Approximate values: calculated results with some random noise added.

The approximate HSE06 number for the trap level Et − Ev (-/2-) of Al on Si's site next to N on O's site in Si2N2O (Cmc21) is about 3.80 eV.
The approximate PBE0 result for the trap level Et − Ev (-/2-) of the Na_Ca–O_F complex in fluorite calcium difluoride is 5.8 eV.
Checked the approximate PBE0 trap level Et − Ev (0/-) for the La_Zr–Ti_Hf complex in HfZrO4 (hafnium zirconate) (Pc, ordered alloy phase) and got about 1.08 eV.
With exchange and correlation described by approximate r²SCAN, the trap level Et − Ev (2-/3-) for C on N's site next to Li on Al's site in wurtzite AlN (P63mc) (remark: C_N–Li_Al can rearrange into a lower defect) is about 3.62 eV.
The table lists the approximate r²SCAN trap level Et − Ev (+/0) for the Li_Zn–V_Ga complex in InGaZnO4 (indium gallium zinc oxide) (P2/m, ordered alloy phase) (remark: the host may rearrange around Li_Zn–v_Ga(+1); Li_Zn–v_Ga(0) can rearrange into a lower defect; Li_Zn–v_Ga can rearrange into a lower defect) as 0.3 eV.
Evaluating the trap level Et − Ev (+/0) for Nb on Hf's site next to Si on Hf's site in monoclinic HfO2 (P21/c) with approximate HSE06 gives about 4.5 eV.
If approximate PBE0 is used for the Ti_Hf–Y_Hf complex in HfZrO4 (hafnium zirconate) (Pc, ordered alloy phase), the resulting trap level Et − Ev (-/2-) is 4.68 eV.
The approximate PBE0 data give the trap level Et − Ev (3+/+) for the In_Hf–S_O complex in monoclinic hafnium dioxide (P21/c) (remark: a level of In_Hf–S_O may be missing) as about 2.14 eV.
For a system consisting of the Al_Si–B_C complex in 4H-carborundum, the approximate r²SCAN trap level Et − Ev (-/2-) is 1.08 eV.
System: the Na_Mg–V_O complex in MgO (magnesium monoxide) (Fm-3m); functional: approximate HSE06; trap level Et − Ev (+/0): about 3.6 eV.
As for the B_Si–Zr_Si complex in low quartz (silicon(IV) oxide), the trap level Et − Ev (0/-) with approximate PBE0 comes out at 3.15 eV.
System: S on Si's site in diamond cubic Si (Fd-3m); functional: approximate HSE06; trap level Et − Ev (2+/+): 0.95 eV.
For the Hf_Zr–V_O complex in monoclinic zirconium oxide (P21/c), the trap level Et − Ev (+/0) expected from approximate HSE06 is about 4.3 eV.
At the approximate PBE0 level, the trap level Et − Ev (+/0) for the C_O–N_O complex in polar orthorhombic hafnium dioxide (Pca21) is 3.8 eV.
Within the approximate PBE0 approximation, the trap level Et − Ev (+/-) for the Mg_In–N_O complex in bixbyite indium sesquioxide takes the value about 2.7 eV.
